Machine-learning estimates, not calculations

## P-62m Pd2Si(11-21) on P-3m1 BaMg2Bi2(0001)
estimated r2SCAN+rVV10 results
remark: this method failed a lab check: work of separation
separation work: 1.39 J m⁻²

## Pt3Sn(111)–Nb-terminated Nb2AlC(0001) interface
estimated r2SCAN+rVV10 results
remark: this method has passed no lab check, and failed one on pairs that react
ideal work of separation (W_sep): 4.86 J m⁻²

## Ca(111) on top of PaN(100)
estimated r2SCAN+rVV10 results
separation work: 1.29 J m⁻²

## W2B(001) on top of SrMoO4(001)
estimated r2SCAN+rVV10 results
remark: this method failed a lab check: work of separation
separation work: 1.82 J m⁻²